Estimates for ideal, clean interfaces

Si2N2O(110) with a Pt3Sn(111) overlayer by ML-r²SCAN+rVV10 (remark: this method failed its lab check) => separation work 1.9 J/m2
film of WSi2(001) (I4/mmm) on PbTe(100) (Fm-3m) by ML-r²SCAN+rVV10 (remark: this method failed a lab check: work of separation) => ideal work of separation (W_sep) 1.2 J/m2